Machine-learning estimates, not calculations

a film of aluminum (001) on strontium orthotitanate (001) (K2NiF4 structure) was studied in ML-r2SCAN+rVV10 (remark: this method failed a lab check: a work of adhesion's change between two substrates), where its work of separation equals 1 J/m².
Within ML-r2SCAN+rVV10, R3m MoS2(0001) on P21/m PbTi3O7(001) is found to have a work of separation of 0.3 J/m².
Pm-3m YPt3(100) on P4/mmm CuAu(110) was studied in ML-r2SCAN+rVV10, where its work of separation equals 3.4 J/m².
P-3m1 TiTe2(0001) on Fd-3m Ag2MoO4(111) was studied in ML-r2SCAN+rVV10 (remark: this method failed a lab check: work of separation), where its work of separation equals 0.4 J/m².
selenium (101̄0)/lithium zinc nitride (110) was studied in ML-r2SCAN+rVV10, where its work of separation equals 0.8 J/m².
Within ML-r2SCAN+rVV10, palladium monosilicide (111)/calcium fluoride (111) (remark: this method failed a lab check: work of separation) is found to have a work of separation of 0.4 J/m².
Ti₂AlN (0001)/zinc tin antimonide (110) was studied in ML-r2SCAN+rVV10 (remark: this method failed a lab check: work of separation), where its work of separation equals 2.8 J/m².
Within ML-r2SCAN+rVV10, SrTl (100)/cobalt distannide (101) is found to have a work of separation of 1.6 J/m².
Within ML-r2SCAN+rVV10, platinum monogermanide (101)/boron phosphide (110) (remark: this method failed a lab check: work of separation) is found to have a work of separation of 2.1 J/m².
Within ML-r2SCAN+rVV10, Zr₅Al₃C (0001)/Zr₂InN (0001) is found to have a work of separation of 3.5 J/m².
Within ML-r2SCAN+rVV10, a film of AgMg (110) on zirconium monosilicide (210) (FeB structure) (remark: this method has passed no lab check, and failed one on pairs that react) is found to have a work of separation of 2.1 J/m².
Within ML-r2SCAN+rVV10, zirconium nitride (100)/Sr₃BiN (100) (remark: this method failed a lab check: work of separation) is found to have a work of separation of 1.2 J/m².
iron (110)/YPt₂ (111) was studied in ML-r2SCAN+rVV10, where its work of separation equals 3.7 J/m².
Within ML-r2SCAN+rVV10, NbIr (100)/copper (100) is found to have a work of separation of 3.9 J/m².
LaMg₃ (110)/Ge₂ON₂ (110) was studied in ML-r2SCAN+rVV10 (remark: this method failed a lab check: work of separation), where its work of separation equals 2.8 J/m².
Within ML-r2SCAN+rVV10, gallium selenide (0001) [P6₃/mmc]/t-ZrO₂ (101) is found to have a work of separation of 0.4 J/m².
Within ML-r2SCAN+rVV10, YIr₂ (100)/osmium (0001) is found to have a work of separation of 4.4 J/m².
Within ML-r2SCAN+rVV10, indium (110)/Ti₃AlC (100) is found to have a work of separation of 2.1 J/m².
Co₂MnGa (110)/strontium pyroniobate (010) was studied in ML-r2SCAN+rVV10 (remark: this method failed a lab check: work of separation), where its work of separation equals 1.3 J/m².
Within ML-r2SCAN+rVV10, copper monotelluride (001)/Zr₂Ni (110) is found to have a work of separation of 2.1 J/m².
PaAs₂ (001)/cubic cesium lead bromide (100) was studied in ML-r2SCAN+rVV10 (remark: this method failed a lab check: work of separation), where its work of separation equals 0.9 J/m².
Within ML-r2SCAN+rVV10, trinickel diselenide (112̄0)/YPt₃ (100) is found to have a work of separation of 3.3 J/m².
Within ML-r2SCAN+rVV10, Nb₅N₆ (101̄0)/Sr₂Sn (100) (remark: this method failed a lab check: work of separation) is found to have a work of separation of 2.4 J/m².
Pt₃Ge₂ (001)/Fe₃Al₂Si₄ (001) was studied in ML-r2SCAN+rVV10, where its work of separation equals 3.2 J/m².
Within ML-r2SCAN+rVV10, SrGa₄ (103)/SrMg₂As₂ (101̄1) (remark: this method failed a lab check: work of separation) is found to have a work of separation of 1 J/m².
Within ML-r2SCAN+rVV10, Fm-3m Co2MnSn(110) on C2/c Ba2ZnO3(001) (remark: this method failed a lab check: work of separation) is found to have a work of separation of 1.3 J/m².
MnPd (001)/ruthenium monosilicide (110) was studied in ML-r2SCAN+rVV10 (remark: this method failed a lab check: work of separation), where its work of separation equals 3.8 J/m².
nickel (110)/Ba₂PdF₆ (100) was studied in ML-r2SCAN+rVV10 (remark: this method failed a lab check: work of separation), where its work of separation equals 1 J/m².
Within ML-r2SCAN+rVV10, Ir₃Ge₇ (100)/CuMnAs (001) is found to have a work of separation of 2.6 J/m².
Within ML-r2SCAN+rVV10, Fm-3m SnF3(100) on I4/mmm Ba2SnO4(001) is found to have a work of separation of 0.9 J/m².
iron platinum (001)/titanium dioxide (112) [I4₁/amd] was studied in ML-r2SCAN+rVV10 (remark: this method failed a lab check: work of separation), where its work of separation equals 1.9 J/m².
potassium bismuth sulfide (101̄4)/aluminum fluoride (101̄4) was studied in ML-r2SCAN+rVV10, where its work of separation equals 0.5 J/m².